Surrogate-model predictions

Crystal & Theory & Remark & Work of separation [J/m^2] \\
\hline
TaN(10-11) (P-6m2)/hexagonal AuSn(0001) stack & ML-r2SCAN+rVV10 & - & 3.2 \\
tetragonal SrTiN2(001)/tetragonal SrMoO4(001) stack & ML-r2SCAN+rVV10 & - & 0.81 \\
CsCl-type TbMg(100)/cubic CdSe(110) stack & ML-r2SCAN+rVV10 & this method failed a lab check: work of separation & 2.27 \\
trigonal HfTe2(0001)/tetragonal LaOBr(001) stack & ML-r2SCAN+rVV10 & this method failed a lab check: work of separation & 0.18 \\
P42/mnm IrO2(100) on Fd-3m La2Zr2O7(110) & ML-r2SCAN+rVV10 & this method failed a lab check: work of separation & 1.48 \\
cubic PtSn2(110)/cubic V3Si(100) stack & ML-r2SCAN+rVV10 & - & 2.5 \\
cubic Co2MnSi(110)/hexagonal WC(10-11) stack & ML-r2SCAN+rVV10 & - & 4.11 \\
orthorhombic PdGe(011)/hexagonal Re(10-10) stack & ML-r2SCAN+rVV10 & - & 3.2 \\
trigonal Sc2C(0001)/body-centered cubic Na(100) stack & ML-r2SCAN+rVV10 & - & 1.05 \\
I4/mmm NbPd3(112) on P63/mmc MoSe2(0001) & ML-r2SCAN+rVV10 & this method failed a lab check: work of separation & 1.24 \\
I4/mcm CuAl2(110) on P4/nmm AgLaOS(001) & ML-r2SCAN+rVV10 & this method failed a lab check: work of separation & 1.86 \\
Ta(110)/N-terminated ε-TaN-structured TaN(11−21) interface & ML-r2SCAN+rVV10 & this method has passed no lab check, and failed one on pairs that react & 4.57 \\
In(101)/N-terminated MoN(11−20) interface & ML-r2SCAN+rVV10 & this method has passed no lab check, and failed one on pairs that react & 0.9 \\
B32 LiGa(111)/cubic HfN(100) stack & ML-r2SCAN+rVV10 & - & 1.31 \\
H-phase Ti2AlN(0001)/bct In(101) stack & ML-r2SCAN+rVV10 & - & 3.12 \\
cubic La(111)/cubic ZnSe2(100) stack & ML-r2SCAN+rVV10 & this method failed a lab check: work of separation & 4.06 \\